Surrogate-model predictions

According to estimated HSE06, the Sn_C-V_C complex in 4H-SiC has a complex binding energy with E_F at mid-gap of 2.14 eV.
At the ML-predicted HSE06 level, one F atom in an interstitial position with a single Cr interstitial as its nearest neighbour in theta-Al2O3 (remark: shallow levels aren't counted) shows a 0/-1 charge-state transition energy above the VBM of 5.41 eV.
At the ML-estimated r2SCAN level, vacancy-mediated potassium diffusion in Ni (Fm-3m) (fcc, on Ni's site, paired with a vacancy of Ni) shows a kinetic barrier to long-range diffusion of 1.73 eV.
According to estimated DFT-HSE06, a vanadium interstitial neighboring Sc replacing Hf in hafnium oxide HfO2 (Pca2_1, No. 29) has a pairing energy for neutral defects (positive if bound) of 4 eV.
According to ML-HSE06, Y at a Si site paired with a Cu interstitial in α-quartz SiO2 has a fixed-charge binding energy for Y_Si(-1) + Cu_i(+1) → Y_Si–Cu_i(0) of 1.65 eV.
According to estimated HSE06, B at a site normally held by Sn in the first coordination shell of a vacant O site in romarchite (SnO) has a binding energy with the Fermi level at mid-gap of 0.81 eV.
At the ML-predicted HSE06 level, a magnesium atom occupying an indium site next to a K_i interstitial in bixbyite In2O3 (remark: shallow levels aren't counted) shows a +1/0 level relative to the VBM of 0.41 eV.
At the ML-estimated HSE06 level, Ar interstitial in the 0 charge state in tetragonal ZrO2 shows a migration barrier of 1.26 eV.